compound  space group  case  theory  remark  result
Pd8Zn9  Immm  -  ML-DFT-r2SCAN  -  modulus of rigidity (G) 51 GPa
R-3m Sr2NBr(10-14)/Pm-3m SrZrO3(110) stack  -  -  ML-r2SCAN+rVV10 with HSE06 band edges  -  valence band offset (Sr2NBr relative to SrZrO3) 2.51 eV
tetragonal BeGeN2  I-42d, No. 122  point defect C_N  ML-r2SCAN with HSE06 band edges  further charges may be stable  (0/-1) acceptor level above the valence band 1.67 eV
IrGa3  P63/mmc  (10-11) surface  ML-DFT-r2SCAN  -  work function φ 4.39 eV
a-Y-Ti-Pb-O (cation ratio Y:Ti:Pb = 58:32:10)  -  -  ML-r2SCAN+rVV10  a learned potential made the glass  density (d) 5.28 g/cm^3
V/BeTe(110) Schottky contact  -  -  ML-DFT-r2SCAN  -  interfacial energy σ 0.93 J m⁻²
triclinic TaBeNF4  P-1, No. 2  -  ML-DFT-r2SCAN  -  effective mass of electrons 3.0 m_0
I4/mcm KN3(112) on Fm-3m CaF2(111)  -  -  ML-r2SCAN+rVV10  this method failed a lab check  separation work 0.40 J m⁻²